Machine-learning estimates, not calculations

formula & space group & case & functional & remark & result \\
\hline
Al2O3 & R-3c & As(i) with charge +3, corundum & ML-r2SCAN & - & kinetic barrier to long-range diffusion 2.95 eV \\
monoclinic HfO2 & - & F interstitial adjacent to Li occupying one Hf site & ML-HSE06 & - & binding energy (attraction positive) for Li_Hf(-3) + F_i(-1) → Li_Hf–F_i(-4) -0.07 eV \\
ZrSiO4 & I41/amd & mobile interstitial Al [+1], zircon-type & surrogate r2SCAN & - & diffusion barrier 1.18 eV \\
ZrO2 & P21/c & gallium hopping via vacancies, monoclinic, on O's site, paired with a vacancy of O, charge +1 & ML-estimated r2SCAN & - & migration barrier 2.76 eV \\
hafnon (HfSiO4) & - & substitutional Ti on the Hf site with In on the Hf sublattice as its nearest neighbour & surrogate HSE06 & - & charge-neutral pair binding energy 0.12 eV \\
ZB GaAs & - & arsenic substituting for gallium paired with a manganese interstitial & ML-estimated HSE06 & - & defect-pair binding energy for As_Ga(+1) + Mn_i(0) → As_Ga–Mn_i(+1) 0.91 eV \\
3C-silicon carbide & F-43m, no. 216 & defect pair of a Si vacancy and vanadium replacing Si & ML-estimated hybrid DFT (HSE06) & - & Eb (neutral defects, energy released on pairing) 0.83 eV \\
beta-Ga2O3 & C2/m & I at an O site next to Nb at a Ga site & surrogate HSE06 & shallow levels aren't counted & ε(+5/+3) above the valence band maximum 0.27 eV \\
cuprite (Cu2O) & - & germanium at a copper site next to a magnesium atom occupying a copper site & ML-HSE06 & shallow levels aren't counted & +1/0 level below the conduction band minimum 0.85 eV \\
SiGe, ordered as zinc blende (the real alloy is random) & - & B on Ge's site next to Pt on Ge's site & surrogate HSE06 & - & binding energy (positive if they attract) (B_Ge(-1) + Pt_Ge(-1) → B_Ge–Pt_Ge(-2)) -0.18 eV \\
germanium & - & K in interstitial configuration, q = +1 & ML-r2SCAN & - & migration energy 1.32 eV \\
zinc-blende AlAs & - & F on As's site next to Te on As's site & surrogate HSE06 & - & binding energy (positive if they attract) (between neutral defects) 1.07 eV \\
zinc-blende CdTe & - & C on Te's site next to Y on Cd's site & estimated HSE06 & - & binding energy (positive if they attract) (C_Te(-2) + Y_Cd(+1) → C_Te–Y_Cd(-1)) 0.92 eV \\
α-quartz SiO2 & - & As on Si's site next to Si on O's site & ML-HSE06 & - & binding energy for As_Si(-1) + Si_O(0) → As_Si–Si_O(-1) 3.46 eV \\
cubic GaSb & - & extra Na atom between lattice sites paired with the Sb monovacancy at nearest-neighbour distance & ML-HSE06 & - & stabilization energy of the pair in v_Sb(-1) + Na_i(+1) + 2 e⁻ → v_Sb–Na_i(-2) 0.99 eV \\
wurtzite ZnO & P63mc & first-neighbour pair formed by one C atom in an interstitial position and the In_Zn substitutional defect & estimated HSE06 & shallow levels aren't counted & +3/+2 charge-state transition energy above the VBM 0.44 eV \\
crystalline InGaZnO4, with Ga and Zn ordered in rows & - & one Sb atom in place of a host Ga atom directly beside substitutional La on the Zn site & ML-predicted HSE06 & shallow levels aren't counted & (+3/+2) level measured from the valence band maximum 2.94 eV \\
CuAu-type InGaAs2 & - & single Li atom replacing Ga immediately neighbouring C occupying one As site, an ordered alloy & ML-estimated HSE06 & - & fixed-charge binding energy (q = -1) 0.2 eV \\
HfZrO4 & Pc & S at a site normally held by O paired with interstitial H at nearest-neighbour distance, an ordered alloy & estimated HSE06 & - & pair binding energy (S_O(0) + H_i(+1) → S_O–H_i(+1)) 0.28 eV \\
wurtzite GaN & - & S on interstitial sites carrying total charge -2 & ML-predicted r2SCAN & - & hopping barrier for long-range diffusion 1.32 eV \\
diamond cubic Si & Fd-3m & N on Si's site next to interstitial Si & ML-predicted HSE06 & shallow levels aren't counted & transition level above valence band (+1/-1) 0.66 eV \\
A-La2O3 & - & 1NN complex of a vacancy on the O sublattice with a single Be interstitial & ML-predicted HSE06 & - & complex binding energy, v_O(+2) + Be_i(+2) → v_O–Be_i(+4) -0.48 eV \\
C-type Y2O3 & - & B_Y-N_i complex & ML-HSE06 & shallow levels aren't counted & (-1/-2) level measured from the valence band maximum 3.98 eV \\
zinc-blende ZnS & F-43m & Nb at a site normally held by Zn paired with a single Hf atom replacing Zn at nearest-neighbour distance & ML-HSE06 & - & energy lowering upon pairing, Hf_Zn(+1) + Nb_Zn(0) → Hf_Zn–Nb_Zn(+1) 0.69 eV \\